Rough figures, taken from calculations and perturbed at random.

Density functional theory with approximate hybrid DFT (HSE06) puts the E(Ga site, bulk Al0.25Ga0.75N) − E(main interface site) for the In-on-Al or In-on-Ga substitutional defect at the interface of Al0.25Ga0.75N on (0001) GaN (sheet concentration of 2.85×10¹⁴ atoms/cm²) at 0.0 eV.
Question: For the Ge/Si(001) heterojunction with Cl incorporated interstitially at the interface (sheet concentration of 1.69×10¹⁴ atoms/cm²) (remark: another sort of site lies lower), what is the ΔE (interstitial in Ge bulk minus main interface site) in approximate DFT (r2SCAN)? Answer: 0.94 eV.
Note that the approximate hybrid DFT (HSE06) solute energy relative to the main interface site (substituted for Si, second atomic layer on the Si0.75Ge0.25 side) for magnesium substituted for germanium or silicon at the interface of Si0.75Ge0.25 grown on Si(110) (sheet concentration of 1.19×10¹⁴ atoms/cm²) (remark: another sort of site lies lower; the alloy is an ordered stand-in) is 0.0 eV.
Approximate DFT (r2SCAN) | the Cd-on-Ga or Cd-on-In substitutional defect at the interface of In0.25Ga0.75N on (0001) GaN (sheet concentration of 2.85×10¹⁴ atoms/cm²) (remark: a nearly equal site gives another shift) | E(In site, bulk In0.25Ga0.75N) − E(main interface site) | -0.08 eV
For a system consisting of substitutional Mn on the Al, Ga or In site at the In0.5Al0.5P/In0.5Ga0.5P(001) heterointerface (sheet concentration of 1.55×10¹⁴ atoms/cm²), the approximate DFT (r2SCAN) energy to move the impurity from the main interface site to the In site in the fourth atomic layer of In0.5Ga0.5P is 0.08 eV.
Note that the approximate DFT (r2SCAN) substitutional impurity energy in the fifth atomic plane of silicon, referenced to the principal interfacial site for arsenic substituted for germanium or silicon at the interface of Si0.5Ge0.5 grown on Si(110) (sheet concentration of 1.19×10¹⁴ atoms/cm²) (remark: the alloy is an ordered stand-in) is 0.00 eV.
The E_rel of the interface interstitial vs. the main interface site for AlN on GaN(0001) with Cl incorporated interstitially at the interface (sheet concentration of 2.85×10¹⁴ atoms/cm²), according to approximate DFT (r2SCAN), is 0.02 eV.
We report the approximate DFT (r2SCAN) E(As site, bulk Al0.5Ga0.5As) − E(main interface site) for S substituting for As at the Al0.5Ga0.5As/GaAs(001) heterointerface (sheet concentration of 1.56×10¹⁴ atoms/cm²) as about 0.04 eV.
For a system consisting of Br as an interstitial at the interface of Ge on Si(110) (1.59×10¹⁴ per cm²) (remark: another sort of site lies lower), the approximate hybrid DFT (HSE06) ΔE (interstitial in Si bulk minus main interface site) is 0.2 eV.
